Estimates, from a fitted model

Parameter used for In0.2Sc0.8H3C3O6 — ML-estimated fundamental band gap: 3.8 electron volts
The ML-estimated band gap of BaAl2CrCd2O9 is generally given as 2.82 eV.
material=PAuIF3, property=ML-estimated band gap, value=2.30 eV
In W0.89Mo0.11S2 the ML-estimated band gap is 1.97 eV at room temperature.
Recall: the ML-estimated bandgap of Sr11O10 is 6.35 electron volts.
The room-temperature ML-estimated band gap in Mg2Ge0.25Si0.75Se4 is 2.59 electron volts.
Re: ML-estimated band gap of Lu2.96Yb0.04NbO7
It's 3.88 eV.
Regarding EuHfS3, its ML-estimated band gap is 1.2 electron-volts.
props['Cs2Ho2ZnCd2S7']['ML-estimated bandgap'] = '3.31 eV'
Re: ML-estimated E_g of Cu3Mg2In3S8
It's 2.25 eV.
RT ML-estimated fundamental band gap of K2PdBr3.85F0.15: 1.63 electronvolts
In addition, the ML-estimated band gap of BaTi0.66Zr0.34O3 is 3.2 eV.
It is known that BHg2O6RbW has an ML-estimated band gap of 2.3 eV.
Re: ML-estimated band gap energy of InAgTe2O6
It's 3.68 eV.
The ML-estimated band gap E_g of Cs2AgBiBr5.33I0.67 is of order 2.56 eV.
// Li0.9K0.1ScS2: ML-estimated energy gap is 2.69 eV